Surrogate-model predictions for known or invented materials (not first-principles results):

crystal & method & interface energy [J/m²] \\
\hline
interface between HfW2 and aluminum antimonide (110) & ML-r²SCAN & 0.9 \\
interface between Zr2Ga and Ga2AsSb(110) & ML-r²SCAN & 0.1 \\
Y5Sn3 on O-terminated diamond(110) & ML-r²SCAN & -3.5 \\
interface between MoIr3 and 6H-SiC(000-1) & ML-r²SCAN & 0.9 \\
interface between scandium antimonide and gallium arsenide (001) & ML-r²SCAN & 0.3 \\
interface between dinickel boride and InGaP2(001) & ML-r²SCAN & 1.0 \\
Ti3Sb on SiGe(001) & ML-r²SCAN & 0.2 \\
Ca2In on ZnSe(001) & ML-r²SCAN & -2.3 \\
interface between CuGa2 and InGaP2(001) & ML-r²SCAN & 0.6 \\
interface between Pd3Pb and InGaP2(001) & ML-r²SCAN & 0.1 \\
V4As3 on Ge(001) & ML-r²SCAN & 1.2 \\
interface between iridium and N-terminated diamond(001) & ML-r²SCAN & 4.7 \\
Ni3B on Si(001), with segregated Be & ML-r²SCAN & 0.2 \\
LaZn4 on 4H-SiC(000-1) & ML-r²SCAN & 1.7 \\
Sc3In on diamond(110) & ML-r²SCAN & 2.5 \\
interface between ZrOs2 and 3C-SiC(001) & ML-r²SCAN & 1.6 \\
VB2 on Si(001), with segregated Al & ML-r²SCAN & 1.6 \\
VB2 on CdZnTe2(001) & ML-r²SCAN & 1.8 \\
MgRh on Ge(001) & ML-r²SCAN & -0.1 \\
Cr on Si(001), with segregated Pt & ML-r²SCAN & 0.7 \\
interface between rhenium and O-terminated diamond(111) & ML-r²SCAN & -2.3 \\
interface between aluminum and InGaP2(110) & ML-r²SCAN & 0.4 \\
ZrC on Ge(111) & ML-r²SCAN & 0.5 \\
interface between Y3Au2 and silicon(111) & ML-r²SCAN & -0.3 \\